Within ML-r2SCAN, the CoSi/CdZnTe<sub>2</sub>(110) metal-semiconductor junction is found to have a γ<sub>int</sub> of 1.82 J/m^2.
ScSe on Ge(111) was studied in ML-r2SCAN, where its γ<sub>int</sub> equals 0.23 J/m^2.